Estimates from a network trained on simulations for known or invented materials (not simulated directly).

Task: estimate the ML-r2SCAN+rVV10 with HSE06 band edges result for a film of IrSi (010) [Pnma] on YCrO₃ (001) [Pnma] (remark: this method failed a lab check).
Answer: electron barrier 1.8 eV

Task: estimate the ML-r2SCAN meta-GGA result for the (301) facet of Sr₂CuTaO₆ (strontium copper tantalum oxide) in P2₁ (from the bulk band edges).
Answer: ionization energy 6.3 eV

Task: estimate the ML-r2SCAN+U result for BMoO₉V₂ in P-1.
Answer: shear modulus 40 GPa

Task: estimate the ML-r2SCAN meta-GGA result for ZnCu₃Bi₈Ir₂₄ intermetallic in I4/mmm.
Answer: phonon-limited resistivity at 300 K 65 μΩ cm

Task: estimate the ML-r2SCAN meta-GGA result for a (210)-oriented silicon diphosphide surface in Pnma.
Answer: surface energy 0.4 J/m2

Task: estimate the ML-r2SCAN with hybrid band edges result for amorphous Ti0.6Al0.4O1.8 on GaN (remark: a learned potential made the glass; this method failed a lab check).
Answer: electron barrier 1.1 eV

Task: estimate the ML-r2SCAN meta-GGA result for the (100) facet of RbScO₂ (rubidium scandium oxide) in Pna2₁.
Answer: surface energy 0.9 J/m2

Task: estimate the ML-r2SCAN meta-GGA result for C₄HgO₁₂Zn₃ in R32.
Answer: energy of formation -1.4 eV/atom